Task: estimate the ML-r2SCAN result for amorphous Se0.78Ge0.14Ga0.08 (remark: a learned potential made the glass).
Answer: DC dielectric constant 9.0